Estimated by a model fitted to DFT

Formula & Space group & Case & Functional & Remark & Result \\
\hline
diamond-cubic Ge & Fd-3m & Co$_\text{i}$ diffusion, charge state 0 & ML-estimated r²SCAN & - & migration barrier 0.12 eV \\
InGaZnO$_4$ & P2/m & nitrogen interstitial next to an iron dopant on a zinc site (N$_\text{i}$–Fe$_\text{Zn}$), ordered mixed crystal & ML-estimated HSE & shallow levels aren't counted & transition level above valence band (+3/+2) 0.61 eV \\
α-quartz SiO$_2$ & P3$_2$21 & tin dopant on a silicon site next to a scandium dopant on a silicon site (SnSi–ScSi) & ML-predicted HSE & shallow levels aren't counted & transition level above valence band (-1/-2) 7.18 eV \\
zinc-blende InP & F-43m & Be on In's site next to S on P's site & ML-HSE & - & binding energy (positive if they attract) (between neutral defects) 1.78 eV \\
2H-WSe2 & P63/mmc & B on W's site next to Ti on W's site & ML-estimated HSE & - & binding energy (positive if they attract) (B_W(-1) + Ti_W(-2) → B_W–Ti_W(-3)) -0.56 eV \\
3C-SiC & F-43m & As$_\text{i}$ diffusion, charge state -1 & ML-estimated HSE & - & migration barrier 1.82 eV \\
o-HfO$_2$ & Pca2$_1$ & strontium dopant on a hafnium site next to a tin dopant on a hafnium site (SrHf–SnHf) & ML-HSE & shallow levels aren't counted & transition level above valence band (+1/0) 0.66 eV \\
ZrO2 & P21/c & Zn migration by the interstitial mechanism, monoclinic, charge +2 & surrogate HSE & - & migration barrier 2.1 eV \\